Estimated by a model fitted to DFT

compound & method & remark & ideal work of separation [J/m^2] \\
\hline
Ir(111)–HfN(001) interface & estimated r2SCAN+rVV10 & this method has passed no lab check, and failed one on pairs that react & 4.35 \\
fcc Pd(100) on top of rhombohedral YOF(0001) & estimated r2SCAN+rVV10 & this method failed a lab check: work of separation & 0.54 \\
P63/mmc Ti3SiC2(10-12) on P-4m2 InGaSb2(100) [zincblende (110)] & estimated r2SCAN+rVV10 & this method failed a lab check: work of separation & 1.49 \\
Cmcm SrSn(010) on P6/mmm YCu5(0001) & estimated r2SCAN+rVV10 & - & 1.55 \\
rhombohedral Fe2O3(0001) on top of α-BiTaO4(010) & estimated r2SCAN+rVV10 & - & 1.13 \\
Al(001)–LaOCl(001) interface & estimated r2SCAN+rVV10 & this method failed a lab check: a work of adhesion's change between two substrates & 0.29 \\
antiperovskite Ti3AlC(100) on top of cubic CaSe(100) & estimated r2SCAN+rVV10 & this method failed a lab check: work of separation & 1.47 \\
trigonal Ti3O(0001) on top of CsCl-type HoHg(100) & estimated r2SCAN+rVV10 & - & 3.33 \\
hexagonal Nb2GaC(0001) on top of orthorhombic CsPbBr3(010) & estimated r2SCAN+rVV10 & this method failed a lab check: work of separation & 1.75 \\
AlB2-type YbSi2(11-20) on top of hexagonal TaSi2(0001) & estimated r2SCAN+rVV10 & - & 2.44 \\
trigonal Ti2O(01-11) on top of hexagonal Cd(10-10) & estimated r2SCAN+rVV10 & - & 2.19 \\
cubic NdSe(100) on top of tetragonal AgGaS2(101) & estimated r2SCAN+rVV10 & this method failed a lab check: work of separation & 1.28 \\
L12 ScRh3(100) on top of cubic BaF2(111) & estimated r2SCAN+rVV10 & this method failed a lab check: work of separation & 0.91 \\
tetragonal InBi(001) on top of cubic SrTl(111) & estimated r2SCAN+rVV10 & - & 1.18 \\
orthorhombic Pd3B(001) on top of SiC(110) (F-43m) & estimated r2SCAN+rVV10 & this method failed a lab check: work of separation & 3.4 \\
P63/mmc Tb(0001) on Fm-3m VH2(111) & estimated r2SCAN+rVV10 & - & 2.74 \\
cubic ScPd3(100) on top of trigonal MgBr2(0001) & estimated r2SCAN+rVV10 & this method failed a lab check: work of separation & 0.4 \\
CoAl(110)–corundum-structured In2O3(11−20) interface & estimated r2SCAN+rVV10 & this method failed a lab check: a work of adhesion's change between two substrates & 2.19 \\
tetragonal TaAs(001) on top of B1 KI(100) & estimated r2SCAN+rVV10 & this method failed a lab check: work of separation & 0.04 \\
bcc Nb(110) on top of orthorhombic Ag2SeO4(011) & estimated r2SCAN+rVV10 & this method failed a lab check: work of separation & 4.4 \\
α-Pt2Si(101) on top of CaCu5-type YCo5(10-10) & estimated r2SCAN+rVV10 & - & 3.32 \\
orthorhombic HfGeTe4(010) on top of orthorhombic Sr2PdO3(001) & estimated r2SCAN+rVV10 & - & 0.33 \\
cubic LaH2(111) on top of trigonal NiTe2(0001) & estimated r2SCAN+rVV10 & - & 1.97 \\
tetragonal TiAl(101) on top of cubic Ca(110) & estimated r2SCAN+rVV10 & - & 1.62 \\